Estimates, from a fitted model

Columns: ML-estimated band gap [eV]; ML-estimated shear modulus G [GPa]
Cs0.7K0.3AlO2 is 6.2, 38.7
Mg3Ni3Ge2H4O12 is 4.0, 60
Ag2CdGeTe0.6Se3.4 is 1.3, 13.4
Sr0.1Cu0.9O is 1.1, 44.7
cubic Cu7AuSe4.99Te0.01I [F-43m] is 1.1, 19.5
Sr3TiFe0.8Ca0.2O6.76 is 2.0, 74
AgCuS3Zr is 1.4, 23.3
Y0.9La0.1O0.7H1.6 [Fm-3m] is 3.0, 52
Ti1.4CoP2Se0.6O10 is 2.4, 51
Bi0.46Sb1.54Se2.37S0.63 is 1.0, 16.3
Cs2AgBi0.2Sb0.8Br6 is 2.1, 8.9
BaCoO5PdY is 1.3, 61
Cs2.85K0.15GaTe3 is 2.3, 6.5
triclinic MgS4W3 [P-1] is 1.3, 50
YbP2Bi0.2Nd0.8O8 [I41/amd] is 3.9, 57
CaEu2Ge2OS6 is 2.3, 23.2